These calculated values have been blurred a little, so none is exact

According to approximate HSE06, interstitial H adjacent to Ti on the Si sublattice in β-Si3N4 (remark: some electrons of Ti_Si–H_i(-3) may be the host's own) has a binding energy for Ti_Si(-2) + H_i(-1) → Ti_Si–H_i(-3) of 0.19 eV.

According to approximate HSE06, In occupying one Sn site next to a single O vacancy in rutile SnO2 has a binding energy at E_F = the valence band's top of 0.27 eV.

According to approximate HSE06, Y on Hf's site next to a vacancy of O in HfZrO4 (Pc) (an ordered alloy) has an energy released by the reaction Y_Hf(-1) + v_O(+2) → Y_Hf–v_O(+1) of 0.41 eV.

According to approximate HSE06, Ta occupying one Zr site directly beside a vacancy left by a missing O atom in monoclinic ZrO2 has a binding energy of the neutral pair of 0.88 eV.

At the approximate hybrid DFT (HSE06) level, a complex of vanadium on the silicon site and a native carbon interstitial in 4H-CSi (P6<sub>3</sub>mc, no. 186) shows an E<sub>bind</sub> for vanadium<sub>Si</sub><sup>0</sup> + C<sub>i</sub><sup>0</sup> → (vanadium<sub>Si</sub>-C<sub>i</sub>)<sup>0</sup> (positive means attraction) of 1.94 eV.

At the approximate HSE06 level, N substituting for O next to Na occupying one Zn site in wurtzite ZnO (P63mc) (remark: N_O–Na_Zn(+4) may not be converged; the host may rearrange around N_O(+3); a level of Na_Zn may be missing) shows an energy released by the reaction N_O(+3) + Na_Zn(-1) + 2 h⁺ → N_O–Na_Zn(+4) of 3.27 eV.

According to approximate HSE06, a single As atom replacing Ge next to an empty Ge lattice site in diamond-cubic Ge has a binding energy of the pair in charge state -3 of 1.64 eV.

According to approximate HSE06, the nearest-neighbour configuration of a single O interstitial and the La-on-Al substitution in α-Al2O3 has a binding energy (Fermi level at mid-gap) of 0.87 eV.

At the approximate HSE06 level, substitutional carbon on the nitrogen sublattice paired with a gallium atom at an interstitial site in wurtzite GaN shows a E_B (neutral) of 3.77 eV.

According to approximate HSE06, the La_Hf substitutional defect adjacent to interstitial Cu in monoclinic HfO2 (P21/c) has a binding energy of the +1 complex of 0.73 eV.

According to approximate HSE06, a complex of a single O interstitial and a single H interstitial at nearest-neighbour separation in A-La2O3 (remark: the host may rearrange around H_i–O_i(-3); H_i–O_i(-3) may not be converged) has a binding energy (Fermi level at the conduction band's bottom) of -0.01 eV.

According to approximate HSE06, the nearest-neighbour pair of the Hf_Ga substitutional defect and one F atom in place of a host O atom in β-Ga2O3 (C2/m) has a binding energy (positive if they attract) (Fermi level at the conduction band's bottom) of -1.05 eV.

According to approximate HSE06, S on Si's site next to interstitial F in c-Si has a binding energy (attraction positive) for S_Si(+1) + F_i(-1) → S_Si–F_i(0) of 1.4 eV.

According to approximate HSE06, Ga on As's site next to N on As's site in zinc-blende GaAs has an energy gain upon Ga_As(-2) + N_As(0) → Ga_As–N_As(-2) of -0.02 eV.

According to approximate HSE06, a nearest-neighbor pair of C replacing a N atom and C in place of one B atom in h-BN has an association energy for C_B(+1) + C_N(-1) → C_B–C_N(0) of 2.96 eV.

According to approximate HSE06, C on S's site next to Ta on W's site in 2H-WS2 has a binding energy, neutral complex from neutral partners of -0.14 eV.

According to approximate HSE06, an extra, interstitial oxygen atom beside a C_Si substitution in alpha-quartz SiO2 has an association energy for C_Si(0) + O_i(0) → C_Si–O_i(0) of 1.27 eV.

At the approximate HSE06 level, a vacancy of Se next to a vacancy of Zn in zinc-blende ZnSe shows a pair binding energy at total charge +1 of 1.64 eV.

According to approximate HSE06, the nearest-neighbour pair of the Ca-on-Al substitution and the Ca-on-Al substitution in wurtzite AlN has a binding energy (positive if they attract) (Ca_Al(-1) + Ca_Al(0) → Ca_Al–Ca_Al(-1)) of -0.05 eV.

According to approximate HSE06, substitutional Ga on the Zn site with N at a site normally held by O as its nearest neighbour in InGaZnO4 (P2/m) (an ordered alloy) (remark: Ga_Zn–N_O(+4) may not be converged; the host may rearrange around N_O(+3); N_O(+3) may not be converged) has a binding energy (positive if they attract) (Ga_Zn(+1) + N_O(+3) → Ga_Zn–N_O(+4)) of -1.28 eV.

At the approximate HSE06 level, the B_Si-P_Si pair in sinoite (Si2N2O) shows a binding energy (positive if they attract) (between neutral defects) of 5.31 eV.

According to approximate HSE06, phosphorus on the germanium site beside gallium replacing a silicon atom in zinc-blende SiGe (an ordered alloy) has a binding energy (Fermi level at the conduction band's bottom) of 0.75 eV.

At the approximate HSE06 level, a single Sc atom replacing Ti and a single H interstitial on neighbouring sites in tetragonal SrTiO3 (I4/mcm) (remark: sensitive to the host's soft mode; the perfect host can distort, which the reference lacks) shows an energy released by the reaction Sc_Ti(-1) + H_i(+1) → Sc_Ti–H_i(0) of -0.43 eV.

According to approximate HSE06, Mg occupying one In site paired with Si substituting for In at nearest-neighbour distance in bixbyite In2O3 has a binding energy (positive if they attract) (Fermi level at the conduction band's bottom) of 0.18 eV.